ML estimates for known or invented materials (not calculations).

According to ML-DFT-r2SCAN, LaScSi7B12Rh3 [#2] has a reflectivity (650 nm) of 46.6 %.
At the ML-DFT-r2SCAN level, N2RhCu2 [#166] shows a reflectivity (650 nm) of 47.1 %.
According to ML-DFT-r2SCAN, Sc3IrAl3Si2 [#189] has a reflectivity (650 nm) of 49.5 %.
At the ML-DFT-r2SCAN level, SrCo4Ga8 [#139] shows a reflectivity (650 nm) of 51.9 %.
According to ML-DFT-r2SCAN, Mn2CoAl3 [#123] has a reflectivity (650 nm) of 52.4 %.
At the ML-DFT-r2SCAN level, Mg2ZrZn2SiPt8 [P4/mmm] shows a reflectivity (650 nm) of 56.3 %.
At the ML-DFT-r2SCAN level, Nb9GaIr13Rh9 [#38] shows a reflectivity (650 nm) of 57.5 %.
According to ML-DFT-r2SCAN, SrLa3Ga9B8Rh3 [R-3m] has a reflectivity (650 nm) of 50.5 %.
According to ML-DFT-r2SCAN, La2CoCu [#11] has a reflectivity (650 nm) of 59.0 %.
According to ML-DFT-r2SCAN, Bi5GaPt4 [#123] has a reflectivity (650 nm) of 66.7 %.
According to ML-DFT-r2SCAN, Mg2Ga3Si2 [#12] has a reflectivity (650 nm) of 68.0 %.
At the ML-DFT-r2SCAN level, Ba2Ag2Zn [#191] shows a reflectivity (650 nm) of 67.9 %.
According to ML-DFT-r2SCAN, YZr2Pt9 [P4/mmm] has a reflectivity (650 nm) of 58.1 %.
At the ML-DFT-r2SCAN level, Zr4AuCuC2 [#187] shows a reflectivity (650 nm) of 42.2 %.
According to ML-DFT-r2SCAN, Tl5MoIn2 [P-4m2] has a reflectivity (650 nm) of 63.2 %.
At the ML-DFT-r2SCAN level, SrSc3Au [#11] shows a reflectivity (650 nm) of 53.7 %.